Estimates, from a fitted model

Columns: ML-estimated elastic modulus E [gigapascals]; ML-estimated shear modulus μ [GPa]; ML-estimated bulk modulus [gigapascals]
Ni0.79Sc0.21: 190 69 160
Cr2AlN0.1C0.9: 250 106 160
TiMnSb: 130 50.0 90
Er2Yb2Tm2Si6O21: 190 68 150
Sr6PrGd2Nb7O28: 160 62 130
YTlYbLuGe4O14 [C2/m]: 140 51 130
O10Rb4N4Se4: 25 9.8 18
CrCoAs: 180 67 140
Nb0.2Zr0.8C0.967: 440 182 230
Nb0.64Mo0.36C: 480 201 310
CsNiI1.5F1.5: 23 9.0 20
thulium orthoniobate: 170 68 180
Co23C6: 200 73 220
Ta2O2(Se2O5)(SeO3)2: 60 24.3 32
Hf0.088Ti0.352Ta0.48Nb0.08C: 515 217 290
Al0.64Sn0.16Co6.32W0.88 [Pm-3m]: 250 93 210
Fe3W: 300 114 230
Yb4Si3: 90 35.2 66
Pr4.94Eu0.06B2C5 [P4/ncc]: 120 47.0 100
molybdenum monocarbide: 546 238 350
Li4NbP3S2O15: 62 24.7 34
Ag0.53Mg0.47: 74 28.2 66
K4ZrTi2Sb4: 35 13.6 26
Nb0.96Ti0.04C: 470 202 300